Surrogate-model predictions

## film of tetragonal YSi2(001) on SrN2O6(100)
ML-predicted r²SCAN+rVV10 results
remark: this method failed a lab check: work of separation
W_sep: 2.04 J/m²

## Ta(110) on CaWO4(112) (scheelite structure)
ML-predicted r²SCAN+rVV10 results
remark: this method failed a lab check: a work of adhesion's change between two substrates
W_sep: 1.8 J/m²

## R32 Ni3S2(01-12) on Fm-3m GeTe(100)
ML-predicted r²SCAN+rVV10 results
remark: this method failed a lab check: work of separation
W_sep: 1.66 J/m²

## film of Nb2C(100) on FeAs2(001)
ML-predicted r²SCAN+rVV10 results
remark: this method failed a lab check: work of separation
W_sep: 3.22 J/m²

## film of Ba3SiO5(001) on Rb2TeCl6(100)
ML-predicted r²SCAN+rVV10 results
W_sep: 0.42 J/m²

## Fm-3m YP(100) on F-43m InSb(100)
ML-predicted r²SCAN+rVV10 results
remark: this method failed a lab check: work of separation
W_sep: 0.68 J/m²

## film of InS(100) on InSb(110)
ML-predicted r²SCAN+rVV10 results
W_sep: 0.25 J/m²

## Pbcn BiVO4(001) on Pmc21 ScAlN2(100) [wurtzite (11-20)]
ML-predicted r²SCAN+rVV10 results
W_sep: 2.28 J/m²

## film of In(101) on hexagonal NbN(10-12)
ML-predicted r²SCAN+rVV10 results
W_sep: 2.6 J/m²

## film of Ag2F(01-11) on Al4C3(0001)
ML-predicted r²SCAN+rVV10 results
remark: this method failed a lab check: work of separation
W_sep: 1.78 J/m²

## film of In(101) on BaGeF6(11-20)
ML-predicted r²SCAN+rVV10 results
remark: this method failed a lab check: work of separation
W_sep: 0.3 J/m²

## film of CdAs2(110) on B2O3(01-11)
ML-predicted r²SCAN+rVV10 results
W_sep: 0.35 J/m²

## film of Li(110) on Ta2N(11-2-1)
ML-predicted r²SCAN+rVV10 results
W_sep: 2.41 J/m²

## film of Ti2AlC(0001) on Ta2C(01-11)
ML-predicted r²SCAN+rVV10 results
W_sep: 4.31 J/m²

## film of InGaO3(0001) on InSe(0001) [P6_3/mmc]
ML-predicted r²SCAN+rVV10 results
W_sep: 0.26 J/m²

## P4/mmm FePt(001) on Fm-3m Al(110)
ML-predicted r²SCAN+rVV10 results
W_sep: 4.87 J/m²

## film of FeCo(110) on Ga2AsP(112) [zincblende (110)]
ML-predicted r²SCAN+rVV10 results
remark: this method failed a lab check: work of separation
W_sep: 2.5 J/m²

## film of SrPd2(110) on CdF2(110)
ML-predicted r²SCAN+rVV10 results
remark: this method failed a lab check: work of separation
W_sep: 2.26 J/m²

## film of MnIr(112) on Hf5Ge3(10-10)
ML-predicted r²SCAN+rVV10 results
W_sep: 4.45 J/m²

## film of LaPb3(100) on ZrN(100)
ML-predicted r²SCAN+rVV10 results
W_sep: 1.31 J/m²

## film of Pt2Ge3(100) on IrGe4(0001)
ML-predicted r²SCAN+rVV10 results
W_sep: 2.52 J/m²

## Fm-3m ZrC(100) on Im-3m Fe(100)
ML-predicted r²SCAN+rVV10 results
W_sep: 2.99 J/m²

## film of Pt(100) on YB4(001)
ML-predicted r²SCAN+rVV10 results
W_sep: 4.73 J/m²

## film of PrMg(100) on Ni2B(211)
ML-predicted r²SCAN+rVV10 results
W_sep: 3.33 J/m²